Calculated results with some random noise added

Crystal	Space group	System	Method	ε(0/−) − E<sub>v</sub> [eV]
4H-SiC	P6<sub>3</sub>mc	magnesium–gallium complex (Mg<sub>Si</sub>–Ga<sub>Si</sub>)	approximate HSE06	0.5